ML estimates for real and hypothetical materials

amorphous La2O3 on InGaAs2 by ML-r²SCAN with hybrid band edges (remark: a learned potential made the glass; this method failed a lab check) -> CBO (La2O3 relative to InGaAs2) 2.70 eV
Ga2AsP–a-Ga0.8Ta0.2O1.7 interface by ML-r²SCAN with hybrid band edges (remark: a learned potential made the glass; this method failed a lab check) -> CBO (Ga0.8Ta0.2O1.7 relative to Ga2AsP) 0.22 eV
GaN–a-Mg0.8Ga0.2O1.1 interface by ML-r²SCAN with hybrid band edges (remark: a learned potential made the glass; this method failed a lab check) -> CBO (Mg0.8Ga0.2O1.1 relative to GaN) 0.73 eV
Si–a-Al0.6Mg0.4O1.3 interface by ML-r²SCAN with hybrid band edges (remark: a learned potential made the glass; this method failed a lab check) -> CBO (Al0.6Mg0.4O1.3 relative to Si) 1.55 eV